{"formula": "InCr(BF₄)F₂", "sg": "P1", "xc": "ML-HSE06 hybrid DFT", "estimated band gap [eV]": 3.60}
{"formula": "PbRuO2Cl", "sg": "I4mm", "xc": "ML-HSE06+D3", "estimated band gap [eV]": 1.13}
{"formula": "KCuP₂S₆", "sg": "I4/mcm", "xc": "ML-HSE06 hybrid DFT", "estimated band gap [eV]": 2.56}
{"formula": "AlC2P", "sg": "Pmc21", "xc": "ML-QSGW", "estimated band gap [eV]": 3.30}
{"formula": "K₃Ag₂PuCl₉", "sg": "C2/m", "xc": "ML-HSE06 hybrid DFT", "estimated band gap [eV]": 0.91}
{"formula": "MgZnGe2As2Pt14", "sg": "Cmc21", "xc": "ML-HSE06 hybrid DFT", "estimated band gap [eV]": 0.00}
{"formula": "C₁₉Au₁₈OS", "sg": "P1̄", "xc": "ML-HSE06 hybrid DFT", "estimated band gap [eV]": 0.13}
{"formula": "Ga2SnBi2", "sg": "P4/mbm", "xc": "ML-HSE06 hybrid DFT", "estimated band gap [eV]": 0.00}